Estimates for ideal, clean interfaces

[estimated r2SCAN+rVV10] La(001)–anatase-type TiO2(101) interface (remark: this method failed a lab check: a work of adhesion's change between two substrates): ideal work of separation = 2.08 J m⁻²